Machine-learning estimates, not calculations

We ran ML-r2SCAN+rVV10 on a film of LaPd3(111) on hexagonal niobium nitride (10-10) and found that its work of interfacial separation is 1.94 J/m2.
When anti-anatase-structured dimolybdenum nitride (100) with a cobalt aluminide (110) overlayer is calculated with ML-r2SCAN+rVV10 (remark: this method has passed no lab check, and failed one on pairs that react), the work of separation (WoS) is 3.49 J/m2.
When a film of titanium diboride (10-11) on iridium(111) is calculated with ML-r2SCAN+rVV10, the work of interfacial separation is 4.72 J/m2.
When a film of nickel antimonide (0001) on RbErO2(10-14) is calculated with ML-r2SCAN+rVV10 (remark: this method failed a lab check: work of separation), the work of interfacial separation is 1.39 J/m2.
When a film of gallium fluoride (10-14) on cubic carbon(110) is calculated with ML-r2SCAN+rVV10, the work of interfacial separation is 1.64 J/m2.
When orthorhombic perovskite-structured calcium zirconate (001) with a barium(110) overlayer is calculated with ML-r2SCAN+rVV10 (remark: this method failed a lab check: a work of adhesion's change between two substrates), the work of separation (WoS) is 0.75 J/m2.
When a film of ZrRh3(111) on LaPt2(111) is calculated with ML-r2SCAN+rVV10, the work of interfacial separation is 3.92 J/m2.
When a film of cubic copper(I) iodide (110) on bismuth germanate (110) is calculated with ML-r2SCAN+rVV10, the work of interfacial separation is 0.42 J/m2.
We ran ML-r2SCAN+rVV10 on a film of NiMnSb(110) on yttrium phosphide (100) and found that its work of interfacial separation is 1.39 J/m2.
We ran ML-r2SCAN+rVV10 on a film of bismuth ruthenate (100) on titanium monosilicide (110) and found that its work of interfacial separation is 2.46 J/m2.
We ran ML-r2SCAN+rVV10 on P-421c Pd4Se(100) on P63/mmc SrAgP(10-10) (remark: this method failed a lab check: work of separation) and found that its work of interfacial separation is 2.01 J/m2.
When a film of YCo5(0001) on Li2CeP2(0001) is calculated with ML-r2SCAN+rVV10 (remark: this method failed a lab check: work of separation), the work of interfacial separation is 2.17 J/m2.